Machine-learning estimates for materials that may not exist:

Pnma MoO3(100) on I4mm Pb2ZrTiO6(100) [perovskite (110)] by ML-r²SCAN+rVV10 (remark: this method failed a lab check) => work of separation W_sep 0.5 J m⁻²
amorphous Si30Ge22S42Te6 by ML-r²SCAN with HSE06's shift (remark: a learned potential made the glass; this method failed a lab check) => estimated E_Tauc 1.4 eV
Ti4FeSb2 (I4/mcm) by ML-r2SCAN meta-GGA (remark: without LO-TO splitting) => highest Γ-point phonon frequency 348 cm^-1
monoclinic RuNb15N20 (Cm) by ML-r2SCAN meta-GGA => plasma frequency ωp 2.3 eV
orthorhombic LaPSe (Pnma) by ML-r2SCAN meta-GGA => ion-clamped dielectric constant 10
orthorhombic BPH4 (Pmn21) by ML-HSE06 hybrid DFT => estimated electronic band gap 6.4 eV
CsPbF3(110) grown on tetragonal BaTiO3(100) by ML-r²SCAN+rVV10 (remark: this method failed a lab check) => work of separation W_sep 1.0 J m⁻²
NbSe3(001)/Bi2O3(10-1) by ML-r²SCAN+rVV10 with HSE06 band edges (remark: this method failed a lab check) => n-type SBH 1.6 eV
orthorhombic Al4Ge3O12 (I222) by ML-r2SCAN meta-GGA => B0 203 GPa
monolayer HfS2 on Al(111) by ML-r²SCAN+rVV10 with HSE06 band edges (remark: this method failed a lab check) => n-type SBH 0.3 eV
TaN(11-20) [P-6m2]/ScAlO3(100) by ML-r²SCAN+rVV10 with HSE06 band edges (remark: this method failed a lab check) => n-type SBH 2.2 eV
trigonal Al2RhSn (P-3) by ML-r2SCAN meta-GGA => plasma frequency ωp 4.4 eV
CsMgTaTeSe3 (P212121) by ML-HSE06 hybrid DFT => estimated electronic band gap 2.5 eV
Ba0.5Ca0.5Zr0.75Sn0.25O3/SrHf0.25Ge0.75O3 on LaScO3(001) by an ML model of a dielectric-dependent hybrid+SOC (remark: this method failed a lab check) => Ev(Ba0.5Ca0.5Zr0.75Sn0.25O3) - Ev(SrHf0.25Ge0.75O3) -0.7 eV
cubic LiCu3HfTe4 (P-43m), lithium diffusion via vacancies, ion charge: 2, path: the easiest by ML-r²SCAN+rVV10 on a learned potential's paths => activation barrier for hopping 0.8 eV
amorphous Al0.73Si0.21Ti0.06O1.64 by ML-r2SCAN meta-GGA (remark: a learned potential made the glass) => per-atom formation energy -3.1 eV atom⁻¹